# Neural-network predictions for possibly hypothetical materials (not simulated directly)

Calculations on monoclinic barium indium arsenide (BaIn2As2) [P2_1/m, monoclinic] with ML-DFT-HSE06 yield an estimated direct band gap of 0.7 eV.
With ML-DFT-r2SCAN, we obtain for triclinic Sc8Bi3SbAs3P [P-1, triclinic] an electronic density of states at the Fermi level N(E_F) of 0.21 per eV per atom.
Calculations on monoclinic GeSeS [P2_1/c, monoclinic] (temperature: 300 K) with ML-r2SCAN+rVV10 yield a heat capacity at constant volume (C_v) of 1.5 MJ/(m³ K).
With ML-rev-vdW-DF2, we obtain for tetragonal yttrium aluminum fluoride (YAl7F24) [P4_22_12, tetragonal] an estimated direct band gap of 7.1 eV.
With ML-r2SCAN+rVV10, we obtain for triclinic C24H32FeBr8O4 [P-1, triclinic] an energy separation to the next conduction band of the same spin of 0.2 eV.
Calculations on tetragonal intermetallic Y3HfOs6 [P4/nbm, tetragonal] with ML-DFT-r2SCAN yield an electronic density of states at the Fermi level N(E_F) of 0.8 per eV per atom.
Calculations on barium aluminate (0001) (P6_322) with a pentatungsten trisilicide (110) (I4/mcm) overlayer with ML-r2SCAN+rVV10 yield a shortest interatomic distance across the interface of 2.0 Å.
With ML-DFT-r2SCAN, we obtain for orthorhombic KNa2Li9Br4Cl8 [Pmn2_1, orthorhombic] a c-axis electron effective mass of 0.5 m_0.